ML-DFT-r2SCAN predicts that CaCdS₂ (Pna2₁) (at 300 K) has a phonon thermal diffusivity D_ph of 1.61 mm²/s.